Surrogate-model predictions

formula; space group; system; method; remark; result
silicon; -; Mg_Si substitutional defect next to a single Mg atom replacing Si; ML-predicted HSE06; shallow levels aren't counted; 0/-1 charge-state transition energy above the VBM 0.52 eV
β-Ga2O3; -; Ca_Ga-V_Ga pair; surrogate HSE06; shallow levels aren't counted; -1/-2 level, VBM-referenced 2.1 eV
zinc-blende GaAs; -; Li-on-Ga substitution with the La_Ga substitutional defect as its nearest neighbour; surrogate HSE06; shallow levels aren't counted; 0/-1 level relative to the VBM 0.22 eV
cubic Sc2O3; Ia-3; complex of an As atom occupying a Sc site and a Mo_Sc substitution; estimated HSE06; shallow levels aren't counted; E(+4/+3) − E_VBM 2.16 eV
quartz-type GeO2; -; Ag on Ge's site next to Si on Ge's site; ML-estimated HSE06; shallow levels aren't counted; -2/-3 level, VBM-referenced 3.66 eV
ceria (CeO2); Fm-3m; Hf at a site normally held by Ce paired with Re substituting for Ce at nearest-neighbour distance; ML-estimated HSE06; shallow levels aren't counted; thermodynamic charge transition level (0/-1) from the valence band 3.21 eV
zinc-blende BAs; -; Be at a B site paired with an extra, interstitial O atom; estimated HSE06; shallow levels aren't counted; transition level for 0/-1 relative to the VBM 0.05 eV
monoclinic HfO2; -; Ta_Hf substitutional defect in the first coordination shell of Li at a site normally held by Hf; ML-predicted HSE06; shallow levels aren't counted; E(-2/-3) − E_VBM 5.27 eV
tetragonal SrTiO3; I4/mcm; Na on the Sr sublattice directly beside Be at a site normally held by Sr; ML-predicted HSE06; shallow levels aren't counted; transition level above valence band (+1/0) 0.42 eV
wurtzite GaN; -; K interstitial with the Li-on-Ga substitution as its nearest neighbour; ML-estimated HSE06; shallow levels aren't counted; (0/-1) level measured from the valence band maximum 0.67 eV
zinc-blende ZnS; -; 1NN complex of the C_S substitutional defect with one Te atom in place of a host S atom; ML-predicted HSE06; shallow levels aren't counted; 0/-1 level, VBM-referenced 1.31 eV
α-SnO; P4/nmm; complex of In substituting for Sn and the Re-on-Sn substitution at nearest-neighbour separation; ML-predicted HSE06; shallow levels aren't counted; energy of the +2/+1 transition above the valence band top 0.36 eV
alpha-Al2O3; -; Fe_Al substitutional defect immediately neighbouring an interstitial Ni atom; surrogate HSE06; shallow levels aren't counted; (+2/+1) level measured from the valence band maximum 2.45 eV
wurtzite AlN; P63mc; nearest-neighbour configuration of one N atom in place of a host Al atom and a single In atom replacing Al; surrogate HSE06; shallow levels aren't counted; thermodynamic charge transition level (-3/-4) from the valence band 5.34 eV
rock-salt MgO; -; arsenic replacing a magnesium atom next to a nickel atom at an interstitial site; ML-estimated HSE06; shallow levels aren't counted; thermodynamic charge transition level (-1/-2) from the valence band 6.26 eV
InGaZnO4; P2/m; nearest-neighbor pair of calcium substituting for zinc and substitutional beryllium on the indium sublattice, an ordered alloy; surrogate HSE06; shallow levels aren't counted; (0/-1) level measured from the valence band maximum 0.93 eV
4H-SiC; P63mc; Be occupying one Si site with one Pd atom in place of a host C atom as its nearest neighbour; surrogate HSE06; shallow levels aren't counted; +2/+1 thermodynamic level (from VBM) 0.61 eV
germanium; -; Al_Ge-Br_Ge pair; ML-estimated HSE06; shallow levels aren't counted; +2/+1 thermodynamic level (from VBM) 0.34 eV
HfSiO4; I41/amd; B_Si-Be_Si complex; ML-predicted HSE06; shallow levels aren't counted; thermodynamic charge transition level (-1/-2) from the valence band 2.2 eV
monoclinic ZrO2; -; As on O's site next to Li on Zr's site; estimated HSE06; shallow levels aren't counted; (+2/0) level measured from the valence band maximum 2.42 eV
zinc-blende AlAs; -; nearest-neighbour configuration of Be occupying one Al site and one Ni atom in an interstitial position; estimated HSE06; shallow levels aren't counted; E(0/-1) − E_VBM 0.98 eV
β-Si3N4; -; one C atom in place of a host N atom in the first coordination shell of Se substituting for N; ML-predicted HSE06; shallow levels aren't counted; ε(0/-2) above the valence band maximum 5.13 eV
cubic In2O3; -; P_O-Cl_i complex; ML-HSE06; shallow levels aren't counted; transition level above valence band (+4/+2) 1.31 eV
zinc-blende SiGe; F4̄3m, no. 216; defect pair of vanadium in an interstitial position and F in an interstitial position, ordered alloy phase; ML-hybrid DFT (HSE06); shallow levels aren't counted; E(+1/0) - E_VBM 0.56 eV
rutile SnO2; P42/mnm; C on O's site next to Nb on Sn's site; ML-predicted HSE06; shallow levels aren't counted; 0/-1 level, VBM-referenced 2.84 eV
cubic Y2O3; Ia-3; Cu atom at an interstitial site beside Zn replacing an Y atom; ML-estimated HSE06; shallow levels aren't counted; E(+1/0) − E_VBM 2.61 eV
HfZrO4; Pc; P on the Zr site next to a Fe_i interstitial, an ordered alloy; estimated HSE06; shallow levels aren't counted; location of ε(-3/-4) above the valence band edge 5.36 eV
rhombohedral LaAlO3; -; first-neighbour pair formed by substitutional Mn on the La site and F occupying one O site; estimated HSE06; shallow levels aren't counted; transition level above valence band (+3/+2) 0.25 eV
fluorite CaF2; -; Be on Ca's site next to Si on Ca's site; estimated HSE06; shallow levels aren't counted; energy of the +2/0 transition above the valence band top 6.27 eV
cubic diamond (C); -; Si on C's site next to interstitial C; surrogate HSE06; shallow levels aren't counted; location of ε(0/-1) above the valence band edge 3.33 eV
cuprite Cu2O; -; F on O's site next to a vacancy of O; surrogate HSE06; shallow levels aren't counted; (+1/0) level measured from the valence band maximum 0.95 eV
wurtzite ZnO; -; N occupying one O site with the Si_O substitutional defect as its nearest neighbour; ML-estimated HSE06; shallow levels aren't counted; ε(+3/+1) referenced to the valence band edge 1.11 eV